Estimated by a model fitted to DFT

Crystal & Method & Interfacial work of separation [J/m2] \\
\hline
Mo(100) [Im-3m]/CuAu3(100) [Pm-3m] interface & ML-estimated r2SCAN+rVV10 & 3.64 \\
Os(10-10) [P63/mmc]/Cu3Al(001) [Pmmn] interface & ML-estimated r2SCAN+rVV10 & 4.13 \\